Machine-learning estimates, not calculations

| crystal | symmetry | case | functional | remark | result |
|---|---|---|---|---|---|
| o-hafnium dioxide | Pca2$_1$ | (Sn$_\text{Hf}$–V$_\text{O}$) defect complex | ML-estimated DFT-HSE06 | shallow levels aren't counted | acceptor ionization energy (0/−1) 4.76 eV |
| wurtzite AlN | P63mc | vacancy of N next to interstitial Cl | ML-estimated DFT-HSE06 | shallow levels aren't counted | acceptor ionization energy (0/−1) 4.91 eV |
| monoclinic hafnium zirconate (HfZrO$_4$) | Pc | (Ba$_\text{Hf}$–V$_\text{O}$) defect complex, alloy in an ordered configuration | estimated DFT-HSE06 | shallow levels aren't counted | (−1/−2) CTL above the VBM 4.84 eV |
| α-quartz germanium oxide | - | (Al$_\text{Ge}$–Ni$_\text{i}$) defect complex | surrogate DFT-HSE06 | shallow levels aren't counted | acceptor ionization energy (0/−1) 3.81 eV |
| monoclinic ZrO2 | P21/c | Ta on Zr's site next to Ta on Zr's site | surrogate DFT-HSE06 | shallow levels aren't counted | (+2/+1) CTL above the VBM 4.35 eV |
| beta-trisilicon tetranitride | - | (Ti$_\text{Si}$–Ti$_\text{Si}$) defect complex | ML-predicted DFT-HSE06 | shallow levels aren't counted | acceptor ionization energy (0/−1) 3.34 eV |
| α-aluminium oxide | R$\bar{3}$c | (Be$_\text{Al}$–F$_\text{O}$) defect complex | ML-predicted DFT-HSE06 | shallow levels aren't counted | (+2/+1) CTL above the VBM 0.39 eV |
| zinc-blende carborundum | - | (Mg$_\text{C}$–Na$_\text{i}$) defect complex | surrogate DFT-HSE06 | shallow levels aren't counted | (+1/0) CTL above the VBM 0.91 eV |
| elemental silicon (Si) | - | (Cr$_\text{i}$–Cu$_\text{i}$) defect complex | surrogate DFT-HSE06 | shallow levels aren't counted | (+2/+1) CTL above the VBM 0.35 eV |
| zinc monoxide (ZnO) | - | (Nb$_\text{Zn}$–Se$_\text{O}$) defect complex | ML-predicted DFT-HSE06 | shallow levels aren't counted | (+2/+1) CTL above the VBM 1.98 eV |
| monoclinic indium gallium zinc oxide (InGaZnO$_4$) | P2/m | (B$_\text{In}$–Y$_\text{Ga}$) defect complex, alloy in an ordered configuration | ML-estimated DFT-HSE06 | shallow levels aren't counted | (+1/0) CTL above the VBM 0.5 eV |